Surrogate-model predictions

{"compound": "polar orthorhombic HfO₂", "space_group": "No. 29", "system": "(Hf_O + Crᵢ) complex", "method": "surrogate HSE", "pairing energy (Fermi level in the middle of the gap, > 0 is attractive) [eV]": 0.56}